Machine-learning estimates, not calculations

At the ML-r2SCAN+rVV10 level, a NiSi (001)/Ge (111) stack (remark: this method failed a lab check: work of separation) shows a work of separation of 2.03 J/m².

According to ML-r2SCAN+rVV10, a CaS (100)/TlErS2 (0001) stack has a work of separation of 0.22 J/m².